Formula	Functional	Remark	Electron Schottky barrier [eV]
Re (101̄0)–1L MoTe₂ interface	ML-r2SCAN+rVV10 with HSE06 band edges	this method failed a lab check	0.69
Sn (101)–1L SnO interface	ML-r2SCAN+rVV10 with HSE06 band edges	this method failed a lab check	1.80
monolayer MoSe2 on ZrC(100)	ML-r2SCAN+rVV10 with HSE06 band edges	this method failed a lab check	0.34
monolayer PtSe2 on TiN(100)	ML-r2SCAN+rVV10 with HSE06 band edges	this method failed a lab check	0.49
Bi (0001)–1L h-BN interface	ML-r2SCAN+rVV10 with HSE06 band edges	this method failed a lab check	2.83
Ni (111)–1L SnS interface	ML-r2SCAN+rVV10 with HSE06 band edges	this method failed a lab check	0.77
WSi₂ (110)–1L HfSe₂ interface	ML-r2SCAN+rVV10 with HSE06 band edges	this method failed a lab check	0.24
monolayer GeS on Re(0001)	ML-r2SCAN+rVV10 with HSE06 band edges	this method failed a lab check	0.96
Pd (111)–1L ZrS₂ interface	ML-r2SCAN+rVV10 with HSE06 band edges	this method failed a lab check	0.62
Pb (100)–1L ZrS₃ interface	ML-r2SCAN+rVV10 with HSE06 band edges	this method failed a lab check	0.08
monolayer GaSe on NiTe2	ML-r2SCAN+rVV10 with HSE06 band edges	this method failed a lab check	1.18
ZrTe₂–1L MoS₂ interface	ML-r2SCAN+rVV10 with HSE06 band edges	this method failed a lab check	0.82
NiSi₂ (111)–1L MoTe₂ interface	ML-r2SCAN+rVV10 with HSE06 band edges	this method failed a lab check	0.61
VN (100)–1L arsenene interface	ML-r2SCAN+rVV10 with HSE06 band edges	this method failed a lab check	0.35
Pt (111)–1L ZrNCl interface	ML-r2SCAN+rVV10 with HSE06 band edges	this method failed a lab check	0.64
MoSi₂ (110)–1L PdS₂ interface	ML-r2SCAN+rVV10 with HSE06 band edges	this method failed a lab check	0.67
monolayer phosphorene on Re(0001)	ML-r2SCAN+rVV10 with HSE06 band edges	this method failed a lab check	0.54
Cd (101̄0)–1L PtTe₂ interface	ML-r2SCAN+rVV10 with HSE06 band edges	this method failed a lab check	0.66
VTe₂–1L SnS₂ interface	ML-r2SCAN+rVV10 with HSE06 band edges	this method failed a lab check	0.26
Ru (0001)–1L InSe interface	ML-r2SCAN+rVV10 with HSE06 band edges	this method failed a lab check	0.46
monolayer α-In2Se3 (octahedral In down) on Pd(100)	ML-r2SCAN+rVV10 with HSE06 band edges	this method failed a lab check	-0.15
Ta₂Se–1L SnO interface	ML-r2SCAN+rVV10 with HSE06 band edges	this method failed a lab check	1.64
monolayer WS2 on PtTe2	ML-r2SCAN+rVV10 with HSE06 band edges	this method failed a lab check	0.61
TiTe₂–1L HfSe₂ interface	ML-r2SCAN+rVV10 with HSE06 band edges	this method failed a lab check	0.31